Estimates from a network trained on simulations for materials that may not exist

With ML-r2SCAN meta-GGA, we obtain for the ordered Ge0.5Si2.5As2 (20-1) surface in C2/m a surface energy of 0.10 J/m2.

With ML-HSE06 hybrid DFT, we obtain for BaPu2Mn2O7 (barium plutonium manganese oxide) in P42/mnm an estimated bandgap of 2.15 eV.

Calculations on non-crystalline GeO2/Ta2O5-doped HfO2 (12.2 mol% GeO2 and 10.5 mol% Ta2O5) with ML-r²SCAN+rVV10 (remark: a learned potential made the glass) yield a formation energy E_f of -3.37 eV/atom.

Calculations on non-crystalline Bi2O3-doped TiO2 (7.5 mol% Bi2O3) with ML-r²SCAN with HSE06's shift (remark: a learned potential made the glass; this method failed a lab check) yield an estimated Tauc bandgap Eg of 3.80 eV.

With ML-r2SCAN meta-GGA, we obtain for amorphous As73La27 oxide (remark: a learned potential made the glass) an estimated bandgap with tail states of 3.55 eV.

Calculations on a dilute Fe impurity in molybdenum in Pm-3n with ML-r2SCAN meta-GGA yield a dissolution energy from the elemental solute of 0.45 eV.

With ML-HSE06 hybrid DFT, we obtain for the GaSiTe3 (0001) surface in P-31m (from the bulk band edges) a valence band maximum below the vacuum level of 5.46 eV.

Calculations on intermetallic SrPd2In in P63/mmc with ML-r2SCAN meta-GGA yield a plasma frequency ωp of 5.48 eV.